Surrogate-model predictions

Compound & Symmetry & Case & Functional & Remark & Result \\
\hline
baddeleyite (ZrO2) & - & nearest-neighbor pair of a C atom at an interstitial site and Zn at a Zr site & surrogate HSE06 & - & binding energy of the neutral pair 5.69 eV \\
bixbyite Sc2O3 & - & mobile interstitial As with charge -1 & ML-estimated r2SCAN & - & migration barrier 1.21 eV \\
SiC & - & Sn_C with a neighbouring V_C in the -2 charge state, 3C & ML-HSE06 & - & hopping barrier for long-range diffusion 5.14 eV \\
wurtzite ZnO & P63mc & germanium at a zinc site next to tantalum replacing a zinc atom & ML-estimated HSE06 & shallow levels aren't counted & transition level for +3/+2 relative to the VBM 1.73 eV \\
CaF2 & Fm-3m & N_F bound to a nearest-neighbour F vacancy [-1], fluorite-type & estimated r2SCAN & - & rate-limiting migration barrier 1.51 eV \\
cubic BAs & F-43m & interstitial C in the first coordination shell of La substituting for B & ML-estimated HSE06 & - & fixed-charge binding energy for La_B(0) + C_i(0) → La_B–C_i(0) 0.46 eV \\
AlAs & - & -1 state of F on the As site paired with a As vacancy, zinc-blende & surrogate r2SCAN & - & long-range migration barrier 2.67 eV \\
SiO2 & P3221 & C on O moving with a neighbouring V_O with charge +2, α-quartz & estimated HSE06 & - & activation energy for migration 3.43 eV \\